- Zn<sub>4</sub>PdInGa<sub>2</sub> in I-4m2: ML-r²SCAN G 23.4 GPa
- Cs<sub>2</sub>YFe<sub>3</sub>As<sub>12</sub>Rh<sub>2</sub>O<sub>4</sub> in Pmm2: ML-r²SCAN G 25.8 GPa